A fitted model's guesses for materials that may not exist.

When a W(110)/Ti₅Si₃(101̄0) (Mn5Si3 type) stack is calculated with ML-r2SCAN+rVV10 (remark: this method failed a lab check), the work of separation is 4.9 J/m².
When a Bi(0001)/In₂O₃(0001) (corundum structure) stack is calculated with ML-r2SCAN+rVV10 (remark: this method failed a lab check), the work of separation is 0.7 J/m².